ML estimates for materials that may not exist (not simulated directly):

| crystal | symmetry | case | theory | remark | result |
|---|---|---|---|---|---|
| monolayer BiOCl on Rh(100) | - | - | ML-r²SCAN+rVV10 | - | energy per unit area to separate the interface into unrelaxed slabs 0.77 J/m2 |
| tetragonal sodium lanthanum aluminum sulfide Na2LaAlS4(102) slab | I-42m, no. 121 | - | ML-r2SCAN | - | ionisation energy 5.06 eV |
| F-terminated diamond(111) contacted by NbH2 | - | - | ML-r²SCAN with HSE06 band edges | this method failed a lab check | ΦBn 0.72 eV |
| monolayer PtSe2 on TiN(110) | - | - | ML-r²SCAN+rVV10 | - | energy per unit area to separate the interface into unrelaxed slabs 1.72 J/m2 |
| monoclinic Ga7BN8 | Cm, no. 8 | B on the Ga site | ML-HSE06 | further charges may be stable | (+/0) CTL above the VBM 0.22 eV |
| orthorhombic calcium rhodium phosphide CaRh2P(100) slab | Cmcm, no. 63 | - | ML-r2SCAN | - | surface energy 1.51 J/m2 |
| Si(111) contacted by ZrTe3 | - | - | ML-r2SCAN | - | interface energy 0.50 J/m2 |
| monoclinic potassium manganese telluride K3Mn4Te9 | C2/m, no. 12 | - | ML-r²SCAN, from the Fermi surface | - | ⟨ωp⟩ 1.84 eV |
| Si in Co at 500 K | - | - | ML-r2SCAN | - | grain boundary segregation free energy -0.29 eV |
| cubic intermetallic NiPd6In(110) slab | Fm-3m, no. 225 | - | ML-r2SCAN | - | surface energy 1.60 J/m2 |
| monoclinic SbSF3 | P21/m, no. 11 | - | ML-r²SCAN+rVV10 | - | E_f -1.86 eV atom⁻¹ |
| non-crystalline Se0.44P0.31S0.25 | - | - | ML-r²SCAN+rVV10 | a learned potential made the glass | Young modulus 12.8 GPa |
| Cu3NbTe3Se | R3m | (11-20) surface | ML-r2SCAN | - | ionisation energy 4.65 eV |
| triclinic MgLiCdSiTeSe3 | P1, no. 1 | neutral Li vacancy, lithium-rich environment | ML-r²SCAN+rVV10 | - | formation energy 2.71 eV |
| ZnCu2Ni2Ag3Pd6 | I222 | (010) surface | ML-r2SCAN | - | surface energy 1.40 J/m2 |
| monoclinic gallium aluminum selenide GaAlSe3(010) slab | Cc, no. 9 | from the bulk band edges | ML-HSE06 | - | ionisation energy 6.17 eV |
| Cu2Si3AgPt3 | Immm | - | ML-r2SCAN | - | predicted energy band gap 0.00 eV |
| Th7Ti3O20 | P-1 | (001) surface | ML-r2SCAN | - | ionisation energy 6.15 eV |
| orthorhombic In2SiTe2Se(310) slab | Cmc21, no. 36 | - | ML-r2SCAN | - | ionisation energy 4.84 eV |
| cubic strontium iridium oxide Sr2IrO4 | F-43m, no. 216 | - | ML-r2SCAN | - | predicted energy band gap 0.00 eV |
| hexagonal Al2AsTe(10-12) slab | P63/mmc, no. 194 | - | ML-r2SCAN | - | electron work function 4.36 eV |
| Li11Y3Ga6Bi2O24 | P21 | - | ML-r²SCAN+rVV10 | - | bulk elastic modulus 104 GPa |
| amorphous Si80Ca20 oxynitride with 51% N | - | - | ML-r²SCAN+rVV10 | a learned potential made the glass | E_form -2.05 eV atom⁻¹ |
| Nb3Tc2In | P4/mmm | - | an ML model of the bands' velocities (r²SCAN, with PBEsol's spin-orbit correction) | - | intraband plasma energy at the r2SCAN level 3.23 eV |